Estimated by a model fitted to DFT

ε-Ni3N(0001) deposited on tetragonal TiAl3(001) by estimated r2SCAN+rVV10 → work of separation 4.53 J/m²